Approximate values from a learned model for known or invented materials (not calculations)

[ML-r²SCAN+rVV10] 46.2TeO2–23.1B2O3–21.5Bi2O3–9.2La2O3 glass (mol%) (remark: a learned potential made the glass): Young's modulus E = 47 GPa
[ML-r²SCAN+rVV10] 69.6HfO2–10.5La2O3–19.9GeO2 glass (mol%) (remark: a learned potential made the glass): Young's modulus E = 116 GPa
[ML-r²SCAN+rVV10] 65.6ZrO2–19.8TiO2–10.4HfO2–4.2Bi2O3 glass (mol%) (remark: a learned potential made the glass): Young's modulus E = 130 GPa
[ML-r²SCAN+rVV10] Sn0.67Zr0.33O1.607N0.262 glass (remark: a learned potential made the glass): Young's modulus E = 124 GPa
[ML-r²SCAN+rVV10] Al0.42Si0.38Hf0.2O1.029N0.507 glass (remark: a learned potential made the glass): Young's modulus E = 154 GPa
[ML-r²SCAN+rVV10] Y0.69Hf0.25Zr0.06O0.76N0.597 glass (remark: a learned potential made the glass): Young's modulus E = 117 GPa
[ML-r²SCAN+rVV10] amorphous Nb52Ti25Ga18Hf5 oxide (remark: a learned potential made the glass): Young's modulus E = 87 GPa
[ML-r²SCAN+rVV10] Ge42Te16Se33S9 glass (remark: a learned potential made the glass): Young's modulus E = 24 GPa
[ML-r²SCAN+rVV10] 54SiO2–46TiO2 glass (mol%) (remark: a learned potential made the glass): Young's modulus E = 70 GPa
[ML-r²SCAN+rVV10] As24Sb11Se65 glass (remark: a learned potential made the glass): Young's modulus E = 16 GPa
[ML-r2SCAN meta-GGA] amorphous Ni67B33 (remark: a learned potential made the glass; the modulus is about 15% above a fully relaxed glass's): Young's modulus E = 156 GPa
[ML-r²SCAN+rVV10] 60Al2O3–40SrO glass (mol%) (remark: a learned potential made the glass): Young's modulus E = 99 GPa
[ML-r2SCAN meta-GGA] N57B14Co23Y6 glass (remark: a learned potential made the glass; the modulus is about 15% above a fully relaxed glass's): Young's modulus E = 105 GPa
[ML-r2SCAN meta-GGA] amorphous Fe82B11Co7 (remark: a learned potential made the glass; the modulus is about 15% above a fully relaxed glass's): Young's modulus E = 158 GPa
[ML-r²SCAN+rVV10] Sb4Se58S38 glass (remark: a learned potential made the glass): Young's modulus E = 11 GPa
[ML-r²SCAN+rVV10] Si0.71Al0.26Ca0.03O0.599N0.827 glass (remark: a learned potential made the glass): Young's modulus E = 182 GPa
[ML-r2SCAN meta-GGA] glassy Ta40Fe28P17Zr15 (remark: a learned potential made the glass; the modulus is about 15% above a fully relaxed glass's): Young's modulus E = 149 GPa
[ML-r²SCAN+rVV10] amorphous Al96Y4 oxide (remark: a learned potential made the glass): Young's modulus E = 159 GPa
[ML-r²SCAN+rVV10] amorphous Ga58Al42 oxide (remark: a learned potential made the glass): Young's modulus E = 132 GPa
[ML-r²SCAN+rVV10] C55N24Si15H6 glass (2.887 g/cm3) (remark: a learned potential made the glass): Young's modulus E = 331 GPa
[ML-r²SCAN+rVV10] Ge22Te68S10 glass (remark: a learned potential made the glass): Young's modulus E = 20 GPa
[ML-r²SCAN+rVV10] Ge31Te45Se24 glass (remark: a learned potential made the glass): Young's modulus E = 20 GPa
[ML-r²SCAN+rVV10] amorphous Si64Ca36 oxynitride with 8% N (remark: a learned potential made the glass): Young's modulus E = 77 GPa
[ML-r²SCAN+rVV10] 81Ta2O5–10Y2O3–9Bi2O3 glass (mol%) (remark: a learned potential made the glass): Young's modulus E = 89 GPa